# Predictions of a model fitted to DFT for possibly hypothetical materials (not simulated directly)

We ran ML-r2SCAN on Ba3CaSb2O9 (P-62c) and found that its me* is 0.4 m_e.
When Mg on Al's site in AlN (F-43m) is calculated with ML-HSE06 (remark: further charges may be stable), the (0/-1) defect level above the top of the valence band is 0.8 eV.
When Ag(111) on Y2Si2O7(111) (thortveitite structure) is calculated with ML-r²SCAN+rVV10 (remark: this method failed a lab check), the W_sep is 0.6 J m-2.
When the interface between Nb3Sb and 4H-SiC (000-1) is calculated with ML-r²SCAN with HSE06 band edges (remark: this method failed a lab check), the electron Schottky barrier is 1.6 eV.
We ran ML-HSE06 on melt-quenched amorphous gallium-germanium-silicon-sulfur (8 at.% Ga, 61 at.% Ge, 4 at.% Si and 27 at.% S) (remark: a learned potential made the glass) and found that its predicted Eg (without band tails) is 1.7 eV.
We ran ML-r2SCAN on MoTe (0001) (No. 187) and found that its work function φ is 4.6 eV.
When Sr3Ag6Te2S4 (No. 148) is calculated with ML-r²SCAN+rVV10, the predicted E_gap is 1.2 eV.
We ran ML-r²SCAN+rVV10 on melt-quenched amorphous silicon-tellurium (7 at.% Si and 93 at.% Te) (remark: a learned potential made the glass) and found that its ΔE_form is 0.1 eV atom⁻¹.
We ran ML-r2SCAN on BiGa2O2(SbO4) (C2/c) and found that its effective mass of a hole (m*h) is 4 m_e.
When Mg2Ge3O8 (No. 12) (temperature: 300) is calculated with ML-r2SCAN, the isotopically pure average lattice thermal conductivity at 300 K (r2SCAN, BTE) is 19 W/(m K).
We ran ML-r²SCAN+rVV10 with HSE06 band edges on Na (110) bonded to LiNbO3 (11−20) and found that its electron Schottky barrier is 0.3 eV.
When Ni3Ir2 (No. 166) is calculated with ML-PBEsol, the ΔEf is 0.0 eV atom⁻¹.